Machine-learning estimates, not calculations

estimated r²SCAN+rVV10 run on Ru(0001) on TiO2(101) (anatase structure) (remark: this method failed a lab check: a work of adhesion's change between two substrates) finished: interfacial cleavage energy = 1.35 J m⁻²
estimated r²SCAN+rVV10 run on Fd-3m LiZn(100) on Imma Zn2SnO4(001) [spinel (100)] (remark: this method failed a lab check: work of separation) finished: work of separation (WoS) = 2.01 J m⁻²
estimated r²SCAN+rVV10 run on NiAl(110) on TiAl-ended Ti3AlC(111) (antiperovskite structure) (remark: this method has passed no lab check, and failed one on pairs that react) finished: interfacial cleavage energy = 3.65 J m⁻²
estimated r²SCAN+rVV10 run on cubic RuGe(100)/cubic GaP(100) stack finished: work of separation (WoS) = 2.33 J m⁻²